Co2AsAu (ML-estimated resistivity: 99 μΩ·cm)
Zr4Pd2V (ML-estimated resistivity: 230 μΩ·cm)